Approximate values: calculated results with some random noise added.

Within approximate HSE, the metastable Ec − ε(-/2-) for the O-Ge pair (Oᵢ–Ge_Si) in β-Si₃N₄ (P6₃/m) (remark: the host may rearrange around Ge_Si–O_i(-2)) comes to about 3.7 eV.
What does approximate PBE0 give for the ε(2+/0) − Ev of F on O's site next to interstitial H in β-Ga2O3 (C2/m)? about 3.62 eV.
Within approximate HSE, the E(solute at interface) − E(solute in bulk GaAs) for Cu as an interstitial at the interface of Al0.25Ga0.75As on GaAs(001) (1.56×10¹⁴ per cm²) comes to -0.09 eV.
What does approximate r2SCAN+rVV10 with HSE06 band edges give for the conduction band step from SnSe₂ to CaI₂ of monolayer CaI₂ stacked on monolayer SnSe₂? about 2.43 eV.
In approximate HSE, the metastable ε(2+/+) − Ev associated with Hf on La's site next to Si on La's site in hexagonal La2O3 (P-3m1) is about 5.00 eV.
With exchange and correlation described by approximate HSE, the E(solute at interface) − E(solute in bulk GaN) for P substituting for N at the In₀.₂₅Ga₀.₇₅N/GaN(0001) heterointerface (impurity sheet density 2.85×10¹⁴ cm⁻²) is about -0.39 eV.
Q: What is the approximate HSE Ec − ε(0/2-) for Sc on Hf's site next to Y on Hf's site in monoclinic HfO2 (P21/c)? A: 5.3 eV.
For the binding energy Eb ((V_Ge-Hᵢ)⁺ formed from V_Ge⁰ + Hᵢ⁺, energy released on pairing) of the H-vacancy pair (Hᵢ–V_Ge) in rutile GeO₂ (remark: the host may rearrange around v_Ge–H_i(+1); v_Ge–H_i can rearrange into a lower defect; v_Ge(0) can rearrange into a lower defect; the host may rearrange around v_Ge(0); v_Ge can rearrange into a lower defect), approximate r²SCAN yields 1.60 eV.
The predicted ΔE_seg (bulk Si → interface) for Zn in place of Ge or Si at the interface of Si0.75Ge0.25 on Si(110) (1.19×10¹⁴ per cm²) (remark: the alloy is an ordered stand-in), using approximate HSE, is -0.25 eV.
For a-Ti₀.₃₃(Si,Ge)0.67/Si₀.₅Ge₀.₅ contact sample 2 with B incorporated on Ge site 3 (layer 1, neighbouring atoms: 1 Ti, 2 Ge, 1 Si), the electron Schottky barrier shift ΔφBn at the approximate r2SCAN (VASP, relaxed, k points: 4) level of theory is 0.04 eV.
Estimated conduction band step from BeS to Cs₂PtC₂ for the Cs₂PtC₂(112̄0)/BeS(110) heterojunction (approximate r2SCAN+rVV10 with HSE06 band edges): about -0.2 eV.
Method: approximate r2SCAN+rVV10 with HSE06 band edges; property: conduction band step from MoSeTe to Mo₀.₇₅W₀.₂₅Se₂; structure: monolayer Mo₀.₇₅W₀.₂₅Se₂ stacked on monolayer MoSeTe; value: about -0.72 eV.
The approximate r2SCAN+rVV10 with HSE06 band edges result for the valence band step from ZrSeS to MoS₂ of monolayer ZrSeS stacked on monolayer MoS₂ (remark: this method failed a lab check: barrier for holes) is about -0.55 eV.
In the case of Fd-3m C(111) on P-3m1 La2O3(0001), the valence band step from La₂O₃ to C from approximate r2SCAN+rVV10 with HSE06 band edges is 2.6 eV.
For the energy barrier for migration within the (0 0 1) plane of Hᵢ migration in AlN (P6₃mc, wurtzite, charge state +1), approximate r²SCAN yields about 0.81 eV.
In this work, the lowest site segregation energy ΔE_seg for Ru in Ag at 450 K at the approximate r²SCAN level is -0.15 eV.
